Estimates for ideal, clean interfaces

Task: estimate the surrogate r²SCAN+rVV10 result for a TmIn₃ (100)/TiIr₃ (111) junction.
Answer: interfacial work of separation 3.45 J/m²

Task: estimate the surrogate r²SCAN+rVV10 result for a TaC (100)/Na₂PtO₂ (001) junction (remark: this method failed a lab check: work of separation).
Answer: interfacial work of separation 0.86 J/m²

Task: estimate the surrogate r²SCAN+rVV10 result for a PtGe₂ (110)/YbHg (110) junction.
Answer: interfacial work of separation 2 J/m²

Task: estimate the surrogate r²SCAN+rVV10 result for an Al (100)/Ir₃Ge₇ (110) junction.
Answer: interfacial work of separation 2.36 J/m²

Task: estimate the surrogate r²SCAN+rVV10 result for a HfIr₃ (111)/Ti₃Se₄ (10-10) junction.
Answer: interfacial work of separation 2.46 J/m²

Task: estimate the surrogate r²SCAN+rVV10 result for P63/mmc MnSb(10-10) on Pnma PdGe(111).
Answer: interfacial work of separation 1.74 J/m²

Q: What does surrogate r²SCAN+rVV10 give for Fm-3m TiN(100) on P42/ncm AuI(001) (remark: this method failed a lab check: work of separation)?
A: The interfacial work of separation is 0.5 J/m².

Q: What does surrogate r²SCAN+rVV10 give for a Pa (110)/TiRe (111) junction?
A: The interfacial work of separation is 5.54 J/m².